## intermetallic Y<sub>8</sub>Zr<sub>4</sub>Sc<sub>9</sub>Ga<sub>3</sub> (space group I-42m)
ML-r2SCAN results
bare plasma frequency ω<sub>pl</sub>: 1.30 eV

## Li<sub>4</sub>GeC<sub>4</sub> (space group P2<sub>1</sub>/m)
ML-r2SCAN results
bare plasma frequency ω<sub>pl</sub>: 3.26 eV

## yttrium silver aluminum germanide Y<sub>2</sub>AgAl<sub>4</sub>Ge<sub>3</sub> (space group P-4m2)
ML-r2SCAN results
bare plasma frequency ω<sub>pl</sub>: 4.33 eV

## intermetallic YSn<sub>2</sub>Ni<sub>3</sub> (space group P6/mmm)
ML-r2SCAN results
bare plasma frequency ω<sub>pl</sub>: 4.29 eV